Learned estimates of DFT results for possibly hypothetical materials (not simulated directly)

- trigonal CaPtIrO6 (P312, no. 149), at 300 K: ML-r²SCAN volumetric heat capacity at constant volume 2.4 MJ/(m³ K)
- orthorhombic K2TiO3 (Pnma, no. 62), at 300 K: ML-r²SCAN volumetric heat capacity at constant volume 2.0 MJ/(m³ K)
- monoclinic MgCa4Te5 (C2/m, no. 12), at 300 K: ML-r²SCAN volumetric heat capacity at constant volume 1.3 MJ/(m³ K)
- trigonal Na2CeN2 (P-3m1, no. 164), at 300 K: ML-r²SCAN volumetric heat capacity at constant volume 2.3 MJ/(m³ K)
- BaAlSnH (P3m1), at 300 K: ML-r²SCAN volumetric heat capacity at constant volume 1.3 MJ/(m³ K)
- monoclinic ScWN3 (Pm, no. 6), at 300 K: ML-r²SCAN volumetric heat capacity at constant volume 2.3 MJ/(m³ K)
- monoclinic TmCrO4Cl (C2/m, no. 12), at 300 K: ML-r²SCAN volumetric heat capacity at constant volume 2.0 MJ/(m³ K)
- monoclinic La2GeTe4 (C2/m, no. 12), at 300 K: ML-r2SCAN+rVV10 volumetric heat capacity at constant volume 1.2 MJ/(m³ K)